{"compound": "In2O3 (0001) (corundum structure)/Li (110) interface", "method": "ML-r2SCAN+rVV10 with HSE06 band edges", "electron barrier [eV]": -0.73}